Output of a DFT surrogate for real and hypothetical materials

compound  space group  theory  remark  result
B1 Cu2 Mg5  Immm  ML-r2SCAN  -  B0 61 GPa
Zn3(AsO4)2  P21/c  ML-HSE06  -  E_f -1.45 eV/atom
glassy Ga11.2In10.8Al10.1Sn6.6O61.3  -  ML-r2SCAN+rVV10  a learned potential made the glass  ρ 5.55 g/cm^3
Al8 Ca3 Mo1 O16  P1  ML-r2SCAN  -  effective mass of holes 15.1 m_0